Estimates, from a fitted model

compound | ML-estimated formation enthalpy [eV/atom]
AsRu2 -0.17
cesium tin oxide Cs10Sn2O9 -1.65
strontium molybdenum tungsten nitride Sr12MoW6N22 -0.99
calcium chromium oxide Ca2CrO5 -2.66
CrCoBO4 -2.21
vanadium boride V2B5 -0.66
copper manganese oxide CuMnO3 -1.42
CsRbSnCl4 -1.78